Estimated by a model fitted to DFT

Calculations on Cl in an interstitial position next to vanadium in an interstitial position in diamond (carbon) with surrogate DFT-HSE06 yield a binding energy Eb (positive means attraction) for Clᵢ⁰ + vanadiumᵢ⁰ ⇌ (Clᵢ-vanadiumᵢ)⁰ of 3.26 eV. With ML-estimated DFT-r2SCAN, we obtain for diffusion of Si-site N via Si vacancies in 4H-silicon carbide (P6₃mc) (net charge 0) a migration barrier of 6.57 eV. Calculations on Bᵢ migration in rutile germania (P4₂/mnm) (triply positive) with ML-predicted DFT-r2SCAN yield a migration barrier of 0.9 eV. With estimated DFT-HSE06, we obtain for the Y-Be pair (Y(B)–Beᵢ) in hexagonal boron nitride (remark: shallow levels aren't counted) a transition level ε(2+/+) measured from the VBM of 2.77 eV.